Machine-learning estimates, not calculations

According to estimated HSE06, the carbon interstitial next to the vanadium interstitial in Ge has an association energy ((Cᵢ–vanadiumᵢ)⁻ from Cᵢ⁻ + vanadiumᵢ⁰, positive means attraction) of 1.83 eV.
At the estimated HSE06 level, the Ag_Sc–Naᵢ center in bixbyite Sc₂O₃ shows an association energy (neutral pair from neutral constituents, positive means attraction) of 4.87 eV.
According to ML-predicted HSE06, the Ga_O–Na_Zn center in ZnO has an association energy ((Ga_O–Na_Zn)²⁻ from Ga_O⁻ + Na_Zn⁻, positive means attraction) of -0.69 eV.
According to ML-predicted HSE06, the C_As–In_B center in cubic BAs [F4̄3m] has an association energy (Fermi energy at the conduction band edge, positive means attraction) of 0.67 eV.